Learned estimates of DFT results for possibly hypothetical materials:

[ML-r²SCAN+rVV10] YIr2(100) [Fd-3m]/Cu2HgGeS4(001) [I-42m] interface: shortest distance across = 2.39 Å